Machine-learning estimates, not calculations

We ran ML-estimated r2SCAN+rVV10 on Cd(0001) bonded to AlN(11$\bar{2}$0) (wurtzite type) (remark: this method failed its lab check) and found that its work of separation is 0.8 J/m². We ran ML-estimated r2SCAN+rVV10 on the LiPd(10$\bar{1}$0) [P$\bar{6}$m2]/Cu$_{2}$CdSnS$_{4}$(001) [I$\bar{4}$2m] interface (remark: this method failed a lab check: work of separation) and found that its work of separation is 1.5 J/m². We ran ML-estimated r2SCAN+rVV10 on the HfS$_{2}$(0001) [P$\bar{3}$m1]/CaCrO$_{4}$(100) [I4$_{1}$/amd] interface and found that its work of separation is 0.3 J/m². When Fm-3m La(100) on P63/mmc Sr(10-10) is calculated with ML-estimated r2SCAN+rVV10, the work of separation is 1.1 J/m². When the Mo$_{5}$Si$_{3}$(100) [I4/mcm]/MoO$_{2}$(001) [P4$_{2}$/mnm] interface is calculated with ML-estimated r2SCAN+rVV10, the work of separation is 2.9 J/m². We ran ML-estimated r2SCAN+rVV10 on Pnma K2SO4(100) on R-3c InF3(01-12) and found that its work of separation is 0.6 J/m². When the Fe$_{3}$Al(100) [Fm$\bar{3}$m]/MgAl$_{2}$O$_{4}$(100) [Fd$\bar{3}$m] interface is calculated with ML-estimated r2SCAN+rVV10 (remark: this method failed a lab check: work of separation), the work of separation is 2.6 J/m². When the Pt(110) [Fm$\bar{3}$m]/AlInN$_{2}$(010) [Pmc2$_{1}$] [wurtzite (10-10)] interface is calculated with ML-estimated r2SCAN+rVV10 (remark: this method failed a lab check: work of separation), the work of separation is 2.8 J/m². When the GaSe(0001) [P6$_{3}$/mmc]/InGaSb$_{2}$(001) [P$\bar{4}$m2] [zincblende (100)] interface is calculated with ML-estimated r2SCAN+rVV10, the work of separation is 0.2 J/m². When the Nb$_{2}$GaC(0001) [P6$_{3}$/mmc]/In(101) [I4/mmm] interface is calculated with ML-estimated r2SCAN+rVV10, the work of separation is 3.2 J/m². We ran ML-estimated r2SCAN+rVV10 on the Co$_{2}$FeAl(111) [Fm$\bar{3}$m]/CaS(100) [Fm$\bar{3}$m] interface (remark: this method failed a lab check: work of separation) and found that its work of separation is 1 J/m². We ran ML-estimated r2SCAN+rVV10 on P-3m1 PtSe2(0001) on R-3m RbHoO2(10-11) (remark: this method failed a lab check: work of separation) and found that its work of separation is 0.3 J/m². When the Ag(100) [Fm$\bar{3}$m]/ScAlN$_{2}$(100) [Pmc2$_{1}$] [wurtzite (11-20)] interface is calculated with ML-estimated r2SCAN+rVV10 (remark: this method failed a lab check: work of separation), the work of separation is 1.2 J/m². When the TaN(100) [Fm$\bar{3}$m]/MgAu(110) [Pm$\bar{3}$m] interface is calculated with ML-estimated r2SCAN+rVV10, the work of separation is 1.9 J/m². We ran ML-estimated r2SCAN+rVV10 on the VTc(100) [Pm$\bar{3}$m]/K(100) [Im$\bar{3}$m] interface and found that its work of separation is 0.9 J/m². When the Gd$_{2}$BiO$_{2}$(103) [I4/mmm]/RbLaO$_{2}$(10$\bar{1}$4) [R$\bar{3}$m] interface is calculated with ML-estimated r2SCAN+rVV10 (remark: this method failed a lab check: work of separation), the work of separation is 0.9 J/m².